These calculated values have been blurred a little, so none is exact

We ran approximate HSE on the complex formed by lanthanum substituting for hafnium and carbon substituting for oxygen in hafnium dioxide (Pca21) (remark: the host may rearrange around C_O–La_Hf(+5); C_O–La_Hf(+5) may not be converged; the host may rearrange around C_O(+6); C_O(+6) may not be converged) and found that its pairing energy for (C_O–La_Hf)[+5] formed from C_O[+6] + La_Hf[−1] (isolated defects minus complex) is 1.31 eV.